film of Fm$\bar{3}$m YSb(100) on F$\bar{4}$3m HoNiSb(110) by ML-r2SCAN+rVV10 with HSE06 band edges (remark: this method failed a lab check; 4f levels left out) → electron barrier 0.25 eV
film of Fm$\bar{3}$m Ag(111) on R$\bar{3}$ Y$_{6}$WO$_{12}$(10$\bar{1}$1) by ML-r2SCAN+rVV10 with HSE06 band edges (remark: this method failed a lab check) → electron barrier 0.83 eV